Sr8PtAgAu2 (P2/m) by ML-r²SCAN => estimated Eg 0.00 eV
a-Ga–Te (15 at.% Ga and 85 at.% Te) by ML-r²SCAN+rVV10 (remark: a learned potential made the glass) => formation energy per atom (E_form) -0.03 eV atom⁻¹